Estimated by a model fitted to DFT

[ML-estimated HSE06] 2H-MoS2, substitutional Li impurity at the Mo site complexed with an interstitial F atom (Li_Mo–F_i): binding energy ((Li_Mo–F_i)[3−] from Li_Mo[2−] + F_i[−], positive if bound) = -0.04 eV
[ML-predicted HSE06] ZnO, substitutional Li impurity at the Zn site complexed with an interstitial Ni atom (Li_Zn–Ni_i): binding energy ((Li_Zn–Ni_i)[0] from Li_Zn[−] + Ni_i[+], positive if bound) = 1.13 eV
[ML-estimated HSE06] monoclinic Ga2O3, substitutional As impurity at the O site complexed with a substitutional Ti impurity at the Ga site (AsO–TiGa): binding energy ((As_O–Ti_Ga)[0] from As_O[−] + Ti_Ga[+], positive if bound) = 0.58 eV
[surrogate HSE06] wurtzite AlN [P63mc], In on Al's site next to Y on Al's site: binding energy (Fermi level at the valence band maximum, positive if bound) = -0.07 eV
[estimated HSE06] β-Si3N4 [P63/m], Se on N's site next to interstitial Be: binding energy (neutral defects, positive if bound) = 0.93 eV
[estimated HSE06] 2H-WSe2 [P6_3/mmc, no. 194], substitutional Cu impurity at the W site complexed with a substitutional Hf impurity at the W site (CuW–HfW): binding energy ((Cu_W–Hf_W)[2−] from Cu_W[−] + Hf_W[−], positive if bound) = 0.34 eV
[ML-estimated HSE06] Si, substitutional B dopant complexed with a substitutional Ru dopant (BSi–RuSi): binding energy (neutral defects, positive if bound) = 1.3 eV
[ML-estimated HSE06] alpha-quartz SiO2 [P3_221, no. 154], substitutional Sn impurity at the Si site complexed with a Si-site vacancy (SnSi–VSi): binding energy ((Sn_Si–V_Si)[+] from Sn_Si[0] + V_Si[0] + h⁺, positive if bound) = 2.55 eV